Estimates, from a fitted model

# ML-estimated polycrystalline bulk modulus [GPa]; ML-estimated Debye temperature Θ_D [K]
Mg2CrB2Pd5 is 151, 310
Au0.58Pd0.42Te2 is 49.8, 182
Fe7Ge2I6O26 is 73, 338
KP3 is 14.5, 234
Co3Si2C3 is 220, 639
Ti0.34Hf0.66B2 is 251, 810
Mg3Sb0.995Bi0.2488Si0.7462Te0.01 is 47.9, 303
MgLi2F4 is 68, 582